A fitted model's guesses for known or invented materials (not simulated directly).

When PbTiO₃/PbSn₀.₅Ti₀.₅O₃ grown on SrZr₀.₅Sn₀.₅O₃(001) is calculated with an ML model of a dielectric-dependent hybrid + spin-orbit coupling (remark: this method failed a lab check), the hole barrier from the first layer into the second is 0.26 eV.
When La₀.₅Bi₀.₅ScO₃/BiLuO₃ grown on LaScO₃(001) is calculated with an ML model of a dielectric-dependent hybrid + spin-orbit coupling (remark: this method failed a lab check), the hole barrier from the first layer into the second is -0.39 eV.
When β-Al₁.₂₅In₀.₅Ga₀.₂₅O₃/β-Al₁.₅In₀.₂₅Ga₀.₂₅O₃ grown on β-Al₁.₂₅In₀.₅Ga₀.₂₅O₃(−201) is calculated with an ML model of a dielectric-dependent hybrid + spin-orbit coupling (remark: this method failed a lab check), the hole barrier from the first layer into the second is 0.29 eV.
When La₀.₅Bi₀.₅ScO₃/PbZr₀.₂₅Ti₀.₇₅O₃ grown on LaScO₃(001) is calculated with an ML model of a dielectric-dependent hybrid + spin-orbit coupling (remark: this method failed a lab check), the hole barrier from the first layer into the second is -0.21 eV.
We ran an ML model of a dielectric-dependent hybrid + spin-orbit coupling on β-Al0.75Ga1.25O3/β-AlGaO3 on β-Ga2O3(010) (remark: this method failed a lab check) and found that its hole barrier from the first layer into the second is 0.03 eV.
When β-(Al₀.₇₅In₀.₂₅)₂O₃/β-Al₀.₇₅In₀.₅Ga₀.₇₅O₃ grown on β-Al₀.₅In₀.₅GaO₃(010) is calculated with an ML model of a dielectric-dependent hybrid + spin-orbit coupling (remark: this method failed a lab check), the hole barrier from the first layer into the second is -0.25 eV.
When BaHf0.75Ti0.25O3/CaZrO3 on NdScO3(001) is calculated with an ML model of a dielectric-dependent hybrid + spin-orbit coupling (remark: this method failed a lab check), the hole barrier from the first layer into the second is 0.22 eV.
We ran an ML model of a dielectric-dependent hybrid + spin-orbit coupling on LaScO₃/KTaO₃ grown on KNbO₃(001) (remark: this method failed a lab check) and found that its hole barrier from the first layer into the second is 0.09 eV.
When SrZr₀.₂₅Hf₀.₇₅O₃/CaGeO₃ grown on SrSnO₃(001) is calculated with an ML model of a dielectric-dependent hybrid + spin-orbit coupling (remark: this method failed a lab check), the hole barrier from the first layer into the second is -0.45 eV.
When CaTiO₃/AgTaO₃ grown on NdGaO₃(001) is calculated with an ML model of a dielectric-dependent hybrid + spin-orbit coupling (remark: this method failed a lab check), the hole barrier from the first layer into the second is -0.68 eV.
We ran an ML model of a dielectric-dependent hybrid + spin-orbit coupling on β-Al₀.₂₅In₀.₂₅Ga₁.₅O₃/β-AlIn₀.₂₅Ga₀.₇₅O₃ grown on β-Al₀.₇₅In₀.₂₅GaO₃(010) (remark: this method failed a lab check) and found that its hole barrier from the first layer into the second is 0.10 eV.
When Y₀.₅Bi₀.₅GaO₃/SrHfO₃ grown on PbTiO₃(001) is calculated with an ML model of a dielectric-dependent hybrid + spin-orbit coupling (remark: this method failed a lab check), the hole barrier from the first layer into the second is 1.29 eV.
We ran an ML model of a dielectric-dependent hybrid + spin-orbit coupling on β-(Al₀.₇₅Ga₀.₂₅)₂O₃/β-AlGaO₃ grown on β-Al₀.₂₅In₀.₂₅Ga₁.₅O₃(−201) (remark: this method failed a lab check) and found that its hole barrier from the first layer into the second is -0.18 eV.
When PbHfO₃/Sr₀.₅Ca₀.₅Hf₀.₂₅Sn₀.₇₅O₃ grown on PrScO₃(001) is calculated with an ML model of a dielectric-dependent hybrid + spin-orbit coupling (remark: this method failed a lab check), the hole barrier from the first layer into the second is 1.47 eV.
When SrTiO₃/Ca₀.₅Pb₀.₅Sn₀.₅Ti₀.₅O₃ grown on KAsO₃(001) is calculated with an ML model of a dielectric-dependent hybrid + spin-orbit coupling (remark: this method failed a lab check), the hole barrier from the first layer into the second is -0.91 eV.
When β-(Al₀.₆₂₅Ga₀.₃₇₅)₂O₃/β-Al₀.₇₅In₀.₂₅GaO₃ grown on β-Al₁.₅In₀.₅O₃(−201) is calculated with an ML model of a dielectric-dependent hybrid + spin-orbit coupling (remark: this method failed a lab check), the hole barrier from the first layer into the second is -0.33 eV.